Surrogate-model predictions (not first-principles results).

We ran ML-DFT (r2SCAN) on Zr3Sc4Ti12Si5N2 (space group P2/m) and found that its unscreened Drude plasma energy is 2.11 eV.

When Ag3In (space group P63/mmc) is calculated with ML-DFT (r2SCAN), the unscreened Drude plasma energy is 8.13 eV.

We ran ML-DFT (r2SCAN) on Y5NiPt4 (space group P4/mmm, No. 123) and found that its unscreened Drude plasma energy is 6.22 eV.

We ran ML-DFT (r2SCAN) on Sc4Ni3AgGe3Ir3 (space group R-3m) and found that its unscreened Drude plasma energy is 3.00 eV.

We ran ML-DFT (r2SCAN) on Ta2BSb (space group Cmmm, No. 65) and found that its unscreened Drude plasma energy is 3.76 eV.

When Ag2Sn2Bi (space group P4/mbm, No. 127) is calculated with ML-DFT (r2SCAN), the unscreened Drude plasma energy is 6.18 eV.

We ran ML-DFT (r2SCAN) on Sm3Ta2Ni2Pd4Rh6 (space group P2, No. 3) and found that its unscreened Drude plasma energy is 2.93 eV.

When Y2Al17 (space group R-3m) is calculated with ML-DFT (r2SCAN), the unscreened Drude plasma energy is 5.40 eV.

We ran ML-DFT (r2SCAN) on Na2Cd11 (space group Pmmm) and found that its unscreened Drude plasma energy is 5.74 eV.

When BaCu3Ga2 (space group Cmcm, No. 63) is calculated with ML-DFT (r2SCAN), the unscreened Drude plasma energy is 3.47 eV.

When Ni6Pt2Rh8WC (space group Pn-3m) is calculated with ML-DFT (r2SCAN), the unscreened Drude plasma energy is 3.69 eV.

When Nb2Ru3Sn (space group Cmmm) is calculated with ML-DFT (r2SCAN), the unscreened Drude plasma energy is 3.64 eV.